Machine-learning estimates, not calculations

crystal	functional	remark	result
Ag (111)/Mo$_2$N (101)	ML-r2SCAN+rVV10	this method has passed no lab check, and failed one on pairs that react	separation work 2.09 J/m^2
MoP (10$\bar{1}$0) deposited on MgF$_2$ (100)	ML-r2SCAN+rVV10	this method failed a lab check: work of separation	ideal work of separation (W$_{sep}$) 0.27 J/m^2
P63/m Nb3Se4(10-10) on P63/mmc AuSn(10-11)	ML-r2SCAN+rVV10	-	ideal work of separation (W$_{sep}$) 1.25 J/m^2
P63/mmc Ru(0001) on Fm-3m ScS(100)	ML-r2SCAN+rVV10	-	ideal work of separation (W$_{sep}$) 2.46 J/m^2
HfB$_2$ (0001) deposited on Ti$_2$AlC (0001)	ML-r2SCAN+rVV10	-	ideal work of separation (W$_{sep}$) 8.56 J/m^2
Ir (111) deposited on NiSb (0001)	ML-r2SCAN+rVV10	-	ideal work of separation (W$_{sep}$) 4.08 J/m^2
KPrO$_2$ (10$\bar{1}$4) deposited on CaMnO$_3$ (010)	ML-r2SCAN+rVV10	-	ideal work of separation (W$_{sep}$) 2.27 J/m^2
I41/amd YSi2(101) on Pnma Cr3C2(001)	ML-r2SCAN+rVV10	-	ideal work of separation (W$_{sep}$) 3.4 J/m^2
ZrPtGe (100) deposited on NaYS$_2$ (10$\bar{1}$4)	ML-r2SCAN+rVV10	this method failed a lab check: work of separation	ideal work of separation (W$_{sep}$) 1.75 J/m^2
Fm-3m Al(110) on Pnma PrScO3(101)	ML-r2SCAN+rVV10	this method failed a lab check: work of separation	ideal work of separation (W$_{sep}$) 1.67 J/m^2
ZrMo$_2$ (110) deposited on Si$_2$N$_2$O (100)	ML-r2SCAN+rVV10	this method failed a lab check: work of separation	ideal work of separation (W$_{sep}$) 3.69 J/m^2
P4/mmm TaRu(101) on Fd-3m LaRu2(111)	ML-r2SCAN+rVV10	-	ideal work of separation (W$_{sep}$) 3.27 J/m^2
Tc (10$\bar{1}$1) deposited on HfN (100)	ML-r2SCAN+rVV10	-	ideal work of separation (W$_{sep}$) 3.6 J/m^2
PtSe$_2$ (0001) deposited on Ti$_2$GaC (0001)	ML-r2SCAN+rVV10	-	ideal work of separation (W$_{sep}$) 2.84 J/m^2
NiB (010) deposited on ScGe$_2$ (010)	ML-r2SCAN+rVV10	-	ideal work of separation (W$_{sep}$) 2.61 J/m^2
LaPt$_2$ (111) deposited on Bi$_2$Se$_3$ (0001)	ML-r2SCAN+rVV10	this method failed a lab check: work of separation	ideal work of separation (W$_{sep}$) 1.63 J/m^2